# Neural-network predictions for materials that may not exist

We ran ML-r2SCAN+rVV10 with HSE06 band edges on cubic ScF₃ (110) with a monoclinic TiO (201) overlayer (remark: this method failed a lab check) and found that its electron barrier is 1.35 eV.